crystal  space group  system  theory  result
InSbO$_4$ (indium antimonate)  P2/c  T = 300 K  ML-r²SCAN  isotopically pure lattice thermal conductivity 17.0 W/(m K)
Ni$_2$CdZn$_3$Cs$_6$O$_{16}$  P2$_1$/m  T = 300 K  ML-r2SCAN+U  isotopically pure lattice thermal conductivity 0.95 W/(m K)
CeBaP$_2$  Fd$\bar{3}$m  T = 300 K  ML-r2SCAN+rVV10  isotopically pure lattice thermal conductivity 7.5 W/(m K)
BeZn$_2$Te$_3$  Cc  T = 300 K  ML-r²SCAN  isotopically pure lattice thermal conductivity 14.9 W/(m K)
ScAlTeO6  P-421m  -  ML-r²SCAN  mean lattice thermal conductivity with one isotope of each element at 300 K by the Boltzmann equation in r2SCAN 18.2 W/(m K)
Cu$_2$CdZn$_2$SiS$_6$  P$\bar{1}$  T = 300 K  ML-r²SCAN  isotopically pure lattice thermal conductivity 2.90 W/(m K)
ZnCa$_2$N$_2$  I4/mmm  -  ML-r²SCAN  mean lattice thermal conductivity with one isotope of each element at 300 K by the Boltzmann equation in r2SCAN 12.6 W/(m K)
Ca4In(SH)S5  R-3m  -  ML-r²SCAN  mean lattice thermal conductivity with one isotope of each element at 300 K by the Boltzmann equation in r2SCAN 2.48 W/(m K)
InCsAs$_4$  C2  temperature: 300  ML-r2SCAN+rVV10  mean lattice thermal conductivity with one isotope of each element at 300 K by the Boltzmann equation in r2SCAN 1.35 W/(m K)
Sn$_3$Zn$_4$GeP$_8$  I$\bar{4}$2d  T = 300 K  ML-r²SCAN  isotopically pure lattice thermal conductivity 34 W/(m K)
SbN (antimony nitride)  Cmc2$_1$  temperature: 300  ML-r²SCAN  mean lattice thermal conductivity with one isotope of each element at 300 K by the Boltzmann equation in r2SCAN 13.7 W/(m K)
CrMnLiS$_3$  P$\bar{1}$  -  ML-r2SCAN+rVV10  mean lattice thermal conductivity with one isotope of each element at 300 K by the Boltzmann equation in r2SCAN 3.8 W/(m K)
ordered Cd$_{0.75}$Zn$_{0.25}$S  I$\bar{4}$2m  -  ML-r2SCAN+rVV10  mean lattice thermal conductivity with one isotope of each element at 300 K by the Boltzmann equation in r2SCAN 8.9 W/(m K)
SrCu2S2  I41/amd  -  ML-r²SCAN  mean lattice thermal conductivity with one isotope of each element at 300 K by the Boltzmann equation in r2SCAN 1.94 W/(m K)
KGe$_3$P$_3$  Pnma  -  ML-r2SCAN+rVV10  mean lattice thermal conductivity with one isotope of each element at 300 K by the Boltzmann equation in r2SCAN 3.7 W/(m K)
Ga4Br3As  P-43m  -  ML-r2SCAN+rVV10  mean lattice thermal conductivity with one isotope of each element at 300 K by the Boltzmann equation in r2SCAN 2.53 W/(m K)
In$_3$LaO$_6$  C2/m  temperature: 300  ML-r²SCAN  mean lattice thermal conductivity with one isotope of each element at 300 K by the Boltzmann equation in r2SCAN 8.1 W/(m K)
BeSnAsP  Cc  at 300 K  ML-r2SCAN+rVV10  isotopically pure lattice thermal conductivity 30.3 W/(m K)
VMgF$_6$  C2/m  T = 300 K  ML-r2SCAN+U  isotopically pure lattice thermal conductivity 4.3 W/(m K)
HfSn(PO4)2  Pnnm  at 300 K  ML-r²SCAN  isotopically pure lattice thermal conductivity 1.77 W/(m K)
In$_2$Ba$_4$Te$_2$S$_5$  P4/mbm  T = 300 K  ML-r2SCAN+rVV10  isotopically pure lattice thermal conductivity 1.44 W/(m K)
TaAsO$_4$  P$\bar{1}$  -  ML-r²SCAN  mean lattice thermal conductivity with one isotope of each element at 300 K by the Boltzmann equation in r2SCAN 2.77 W/(m K)
CsZr$_2$(PO$_4$)$_3$ (cesium zirconium phosphate)  R$\bar{3}$c  T = 300 K  ML-r²SCAN  isotopically pure lattice thermal conductivity 1.77 W/(m K)
Y$_8$Gd$_8$SeS$_7$O$_{16}$  P3m1  T = 300 K  ML-r²SCAN  isotopically pure lattice thermal conductivity 6.3 W/(m K)
Pb$_5$Sr$_4$Se$_5$S$_4$  P312  -  ML-r2SCAN+rVV10  mean lattice thermal conductivity with one isotope of each element at 300 K by the Boltzmann equation in r2SCAN 1.06 W/(m K)
Mg4SnSb4  P-43n  temperature: 300  ML-r2SCAN+rVV10  mean lattice thermal conductivity with one isotope of each element at 300 K by the Boltzmann equation in r2SCAN 2.54 W/(m K)
Pr2VSbO8  I-4m2  at 300 K  ML-r²SCAN  isotopically pure lattice thermal conductivity 6.1 W/(m K)
C$_{12}$H$_{17}$NS  P2$_1$  T = 300 K  ML-r²SCAN  isotopically pure lattice thermal conductivity 1.26 W/(m K)
SrZnS2  P63mc  -  ML-r²SCAN  mean lattice thermal conductivity with one isotope of each element at 300 K by the Boltzmann equation in r2SCAN 2.75 W/(m K)
Gd$_3$Sb$_5$O$_{12}$  P2$_1$3  -  ML-r²SCAN  mean lattice thermal conductivity with one isotope of each element at 300 K by the Boltzmann equation in r2SCAN 0.91 W/(m K)
SnLiCsAs$_2$  C2/m  T = 300 K  ML-r2SCAN+rVV10  isotopically pure lattice thermal conductivity 1.85 W/(m K)
Sr2Sb2O5  P21/m  at 300 K  ML-r²SCAN  isotopically pure lattice thermal conductivity 2.91 W/(m K)